Surrogate-model predictions

- V2C (110) [Pbcn] on an Ar (110) [Fm-3m] substrate: ML-r2SCAN+rVV10 (remark: this method failed a lab check: work of separation) work of separation 0.22 J/m²
- InSe (0001) [P63/mmc] on a PbI2 (0001) [P63mc] [4H polytype] substrate: ML-r2SCAN+rVV10 work of separation 0.16 J/m²
- Pm-3m ZrRu(100) on Fd-3m ScNi2(100): ML-r2SCAN+rVV10 work of separation 4.03 J/m²
- MoP (0001) [P-6m2] on a BaSe (100) [Fm-3m] substrate: ML-r2SCAN+rVV10 (remark: this method failed a lab check: work of separation) work of separation 1.5 J/m²
- YSb (100) [Fm-3m] on a DyNiSb (100) [F-43m] substrate: ML-r2SCAN+rVV10 (remark: this method failed a lab check: work of separation) work of separation 1.87 J/m²
- Ba3SnO (110) [Pm-3m] on a Pt (111) [Fm-3m] substrate: ML-r2SCAN+rVV10 work of separation 2.27 J/m²
- Bi2Al4O9 (100) [Pbam] on a Rb2SnCl6 (110) [Fm-3m] substrate: ML-r2SCAN+rVV10 work of separation 0.17 J/m²
- CoB (001) [Pnma] on an AlN (10-10) [P63mc] substrate: ML-r2SCAN+rVV10 (remark: this method failed a lab check: work of separation) work of separation 3.36 J/m²
- Ag2O (110) [Pn-3m] on a KNdTe2 (10-14) [R-3m] substrate: ML-r2SCAN+rVV10 work of separation 1.36 J/m²
- TiTe2 (0001) [P-3m1] on a TaRu (101) [P4/mmm] substrate: ML-r2SCAN+rVV10 work of separation 1.61 J/m²
- Hf (0001) [P63/mmc] on an Ac (100) [Fm-3m] substrate: ML-r2SCAN+rVV10 work of separation 2.26 J/m²
- RbI (110) [Fm-3m] on a KNdS2 (10-14) [R-3m] substrate: ML-r2SCAN+rVV10 work of separation 0.28 J/m²
- Ag3Sn (001) [Pmmn] on a Sr (0001) [P63/mmc] substrate: ML-r2SCAN+rVV10 work of separation 1.64 J/m²
- Hf(0001) on PdCoO2(01−12) (delafossite structure): ML-r2SCAN+rVV10 (remark: this method has passed no lab check, and failed one on pairs that react) work of separation 4.26 J/m²
- I4/mcm Ta2Si(101) on Fm-3m Al(111): ML-r2SCAN+rVV10 work of separation 3.53 J/m²
- R-3 ZnGeO3(0001) on Fddd Ag2SO4(001): ML-r2SCAN+rVV10 work of separation 0.71 J/m²
- TiN (001) bonded to Mo2N (101): ML-r2SCAN+rVV10 (remark: this method has passed no lab check, and failed one on pairs that react) work of separation 2.84 J/m²
- Re (0001) [P63/mmc] on a Zr (10-11) [P63/mmc] substrate: ML-r2SCAN+rVV10 work of separation 4.61 J/m²
- MnIr (110) [P4/mmm] on a CaSe (100) [Fm-3m] substrate: ML-r2SCAN+rVV10 (remark: this method failed a lab check: work of separation) work of separation 1.35 J/m²
- Fe3Al (100) [Fm-3m] on a PdS2 (001) [Pbca] substrate: ML-r2SCAN+rVV10 (remark: this method failed a lab check: work of separation) work of separation 2.92 J/m²
- Zn2PN3 (100) [Cmc21] on a GdAlO3 (100) [Pnma] substrate: ML-r2SCAN+rVV10 work of separation 1.19 J/m²
- ScSi (111) [Cmcm] on a HfS2 (0001) [P-3m1] substrate: ML-r2SCAN+rVV10 (remark: this method failed a lab check: work of separation) work of separation 0.7 J/m²
- RbI (100) [Fm-3m] on a ZrO2 (100) [P42/nmc] substrate: ML-r2SCAN+rVV10 work of separation 0.63 J/m²
- P4/nmm InBi(001) on P63/mmc Re(10-10): ML-r2SCAN+rVV10 work of separation 2.19 J/m²